Li6BaHf2Ti6O20 in R-3, #148; ML-r²SCAN+U; vibrational free energy F_vib at T = 200 K 62.0 meV per atom
MnSeO4 in Pnma, #62; ML-r²SCAN+U; vibrational free energy F_vib at T = 200 K 57.2 meV per atom
InPt3 in P63/mmc, #194; ML-r²SCAN; vibrational free energy F_vib at T = 200 K -12.7 meV per atom
MnSn2Br6 in P-31m; ML-r²SCAN+U+rVV10; vibrational free energy F_vib at T = 200 K -26.0 meV per atom
NaLiMnSe2 in P3m1, #156; ML-r²SCAN; vibrational free energy F_vib at T = 200 K 8.4 meV per atom
Nb8C5 in R-3m, #166; ML-r²SCAN; vibrational free energy F_vib at T = 200 K 56.0 meV per atom
CsCd2AlS4 in I-42m, #121; ML-r²SCAN; vibrational free energy F_vib at T = 200 K 7.3 meV per atom
CdAl2Te4 in I-4, #82; ML-r²SCAN+rVV10; vibrational free energy F_vib at T = 200 K -4.8 meV per atom
SrCaSn in P4/nmm, #129; ML-r²SCAN; vibrational free energy F_vib at T = 200 K -14.8 meV per atom
Ho2HfSe5 in Pnma, #62; ML-r²SCAN; vibrational free energy F_vib at T = 200 K -4.3 meV per atom
CaB5O7F3 in Cmc21, #36; ML-r²SCAN; vibrational free energy F_vib at T = 200 K 109.4 meV per atom
Na6BiPS4O6 in P21/m; ML-r²SCAN; vibrational free energy F_vib at T = 200 K 36.4 meV per atom
YRuF6 in R-3, #148; ML-r²SCAN; vibrational free energy F_vib at T = 200 K 31.6 meV per atom
BaO in P1, #1; ML-r²SCAN; vibrational free energy F_vib at T = 200 K 4.4 meV per atom
Sc4N2S3 in P21/c, #14; ML-r²SCAN; vibrational free energy F_vib at T = 200 K 44.9 meV per atom
Li2In2SiSe6 in Cc, #9; ML-r²SCAN; vibrational free energy F_vib at T = 200 K 5.7 meV per atom
Ca2AlPd2 in Immm, #71; ML-r²SCAN; vibrational free energy F_vib at T = 200 K 2.5 meV per atom
Ba4As2Te in Fd-3m; ML-r²SCAN+rVV10; vibrational free energy F_vib at T = 200 K -28.8 meV per atom
Ir3Ni5 in Cmmm; ML-r²SCAN; vibrational free energy F_vib at T = 200 K 12.7 meV per atom
CaAgAs in P63/mmc; ML-r²SCAN; vibrational free energy F_vib at T = 200 K -9.3 meV per atom
YGaPt2 in P6/mmm, #191; ML-r²SCAN+rVV10; vibrational free energy F_vib at T = 200 K -8.3 meV per atom
Ba2SO4 in Pnma, #62; ML-r²SCAN; vibrational free energy F_vib at T = 200 K 40.3 meV per atom
CuMgAsSe4 in Imma; ML-r²SCAN; vibrational free energy F_vib at T = 200 K 0.3 meV per atom
SrAs3O6 in Cmmm, #65; ML-r²SCAN; vibrational free energy F_vib at T = 200 K 45.3 meV per atom
FeAl2VO6 in R3, #146; ML-r²SCAN+U; vibrational free energy F_vib at T = 200 K 74.9 meV per atom
ordered Hg0.5Zn0.5Se in Cm, #8; ML-r²SCAN+rVV10; vibrational free energy F_vib at T = 200 K -15.4 meV per atom
UY2O6 in C2/c, #15; ML-r²SCAN+rVV10; vibrational free energy F_vib at T = 200 K 50.4 meV per atom
LuAsO4 in I41/amd, #141; ML-r²SCAN; vibrational free energy F_vib at T = 200 K 61.9 meV per atom
BaY3Zn3 in P63/m, #176; ML-r²SCAN+rVV10; vibrational free energy F_vib at T = 200 K -15.8 meV per atom
CaNdPS in P3m1, #156; ML-r²SCAN+rVV10; vibrational free energy F_vib at T = 200 K 14.7 meV per atom
CsCoCl3 in P63/mmc, #194; ML-r²SCAN+U+rVV10; vibrational free energy F_vib at T = 200 K -4.1 meV per atom
Ba2LaCu5S6 in C2/m, #12; ML-r²SCAN; vibrational free energy F_vib at T = 200 K 2.8 meV per atom